Estimated by a model fitted to DFT

* 4H-SiC, Te_Si substitutional defect next to Be substituting for Si: estimated HSE06 Fermi-level-dependent binding energy at mid-gap 2 eV